compound; symmetry; theory; estimated band gap [eV]
C16H38I2N4O2; P-1, triclinic; ML-r2SCAN; 4.8